1. Au(111) on KBr(110) (rock salt structure): ML-r²SCAN+rVV10 with HSE06 band edges electron barrier 3.1 eV
2. Al(111)/Al$_{2}$SiO$_{5}$(101) (andalusite type): ML-r²SCAN+rVV10 with HSE06 band edges electron barrier 2.3 eV
3. Ag(001)/LiNbO$_{3}$(11$\bar{2}$0) (lithium niobate type): ML-r²SCAN+rVV10 with HSE06 band edges electron barrier 0.7 eV
4. Ni(001)/Sc$_{2}$Si$_{2}$O$_{7}$(110) (thortveitite type): ML-r²SCAN+rVV10 with HSE06 band edges electron barrier 2.0 eV
5. Ba(110)/Y$_{2}$SiO$_{5}$($\bar{1}$11) (X2 oxyorthosilicate type): ML-r²SCAN+rVV10 with HSE06 band edges electron barrier 1.6 eV
6. Al$_{3}$Sc(111)/ScN(001) (rock salt type): ML-r²SCAN+rVV10 with HSE06 band edges electron barrier -0.4 eV
7. NiAl(110)/Sc$_{2}$Si$_{2}$O$_{7}$(110) (thortveitite type): ML-r²SCAN+rVV10 with HSE06 band edges electron barrier 1.8 eV
8. Sn(100)/Y$_{2}$O$_{3}$(110) (bixbyite type): ML-r²SCAN+rVV10 with HSE06 band edges electron barrier 2.1 eV